README: all listed values are machine-learned estimates of what the stated method would give and should not be cited as calculations or measurements. Some random noise has been added.

Question: For the boron-vacancy pair (B_i–V_As) in CuAu-I ordered In0.5Ga0.5As (P-4m2, No. 115, modeled as an ordered alloy), what is the E_bind (neutral defects, energy released on pairing) in ML-HSE? Answer: 2.8 eV.
For Sc in an interstitial position next to vanadium in an interstitial position in zinc-blende GaP (No. 216), the ML-HSE E_bind (> 0 is attractive) for neutral defects is about 1.09 eV.
Going by ML-HSE, the binding energy of the complex (neutral defects, energy released on pairing) for interstitial B next to interstitial Cl in alpha-SnO (P4/nmm) should be 0.29 eV.
In the case of a defect pair in 1L-WS2 with the Cd-on-W substitution next to substitutional C on the S site, the binding energy (separated minus paired, all defects neutral) from ML-HSE is 1.2 eV.
The complex binding energy for neutral defects (isolated defects minus complex) obtained with ML-HSE for the Nb–vacancy complex (Nb_{i}–V_{Ga}) in zincblende GaSb (F-43m) is 2.47 eV.
Turning to the Ga–Li complex (GaCe–LiCe) in ceria (cerium(IV) oxide), the ML-HSE binding energy (positive if they attract) (between neutral defects) amounts to 0.0 eV.
Going by ML-HSE, the binding energy Eb for neutral pair from neutral constituents (isolated defects minus complex) for P on O's site next to interstitial Cu in anatase TiO2 (I41/amd) should be 2.24 eV.
